Machine-learning estimates, not calculations

Crystal	Functional	Remark	Work of separation [J/m²]
LaGa₂(0001) on an InN(0001)A substrate	surrogate r2SCAN+rVV10	this method failed a lab check: work of separation	2.8
Cd(101̄0) on a BaMg₂Sb₂(101̄1) substrate	surrogate r2SCAN+rVV10	this method failed a lab check: work of separation	0.7
Im-3m W(110) on I4/mmm PbF4(001)	surrogate r2SCAN+rVV10	this method failed a lab check: work of separation	4.5
Y₅Si₃(0001) on an Ag₂BaS₂(0001) substrate	surrogate r2SCAN+rVV10	this method failed a lab check: work of separation	2.5